Li1 Na3 S8 U3 in Cmc2₁, orthorhombic was studied in ML-r²SCAN, where its ν equals 0.27.

Cu1 Ni5 S8 in F4̄3m, cubic was studied in ML-r²SCAN, where its ν equals 0.32.

Within ML-r²SCAN, ordered Mo₂Si₀.₅Ge₀.₅C in P6̄m2, hexagonal is found to have a ν of 0.31.

Within ML-r2SCAN+rVV10, As3 B3 O25 Si3 Tc2 in I4̄2m, tetragonal is found to have a ν of 0.22.

Within ML-r²SCAN, Rh1 Si1 Ti4 in P4/mcc, tetragonal is found to have a ν of 0.36.

Within ML-r²SCAN, Cl3 Y4 in I4̄3d, cubic is found to have a ν of 0.31.

Within ML-r²SCAN, La4 O1 Pt2 in C2/m, monoclinic is found to have a ν of 0.35.

rock salt plutonium selenide was studied in ML-r²SCAN, where its ν equals 0.26.

Ge2Te2As7 in Pa-3 was studied in ML-r²SCAN, where its ν equals 0.28.

NaZn4As3 in R-3m was studied in ML-r²SCAN, where its ν equals 0.26.

Within ML-r²SCAN, Ho1 La6 Mg3 Ni4 P5 in P3̄m1, trigonal is found to have a ν of 0.29.

Within ML-r²SCAN, Cu4 La7 Pb1 Rh6 in Immm, orthorhombic is found to have a ν of 0.39.

Within ML-r²SCAN, Mg1 Ni2 Pd5 Ti3 in Cmmm, orthorhombic is found to have a ν of 0.34.

PdAs3O8 in Cm was studied in ML-r2SCAN+U, where its ν equals 0.27.

Within ML-r²SCAN, Hf1 Nb2 Ni9 in R3̄m, rhombohedral is found to have a ν of 0.31.

B1 N6 O10 P7 in C2/c, monoclinic was studied in ML-r²SCAN, where its ν equals 0.21.

Within ML-r²SCAN, Mn1 Pd9 V2 in P4/mmm, tetragonal is found to have a ν of 0.32.

Within ML-r²SCAN, Co1 Ni1 Sb2 Ti2 in R3m, rhombohedral is found to have a ν of 0.28.

Mn1 Rh7 in Fm3̄m, cubic was studied in ML-r²SCAN, where its ν equals 0.26.

ZrScZn4Ru6 in Pmm2 was studied in ML-r²SCAN, where its ν equals 0.34.

Ge1 Ru1 S1 in Pmn2₁, orthorhombic was studied in ML-r2SCAN+rVV10, where its ν equals 0.22.

Au4 Sn3 Zn2 in C2/m, monoclinic was studied in ML-r²SCAN, where its ν equals 0.39.

europium-intercalated graphite (EuC₆) was studied in ML-r²SCAN, where its ν equals 0.22.

Hf1 N6 Sc5 in C2/m, monoclinic was studied in ML-r²SCAN, where its ν equals 0.19.